# Estimates from a network trained on simulations for known or invented materials (not simulated directly)

Calculations on the YTaO4(11-1) surface (space group C2/m) with ML-r2SCAN yield a filled surface-state level above E_v of 0.35 eV.